Estimates for ideal, clean interfaces

Compound  Functional  Remark  Interface separation energy [J m-2]
Fm3̄m Al(110)/R3m MoS₂(0001) stack  ML-predicted r2SCAN+rVV10  this method failed a lab check: work of separation  0.64
Pm3̄m Cu₃Au(100)/Fm3̄m RbH(100) stack  ML-predicted r2SCAN+rVV10  this method failed a lab check: work of separation  0.98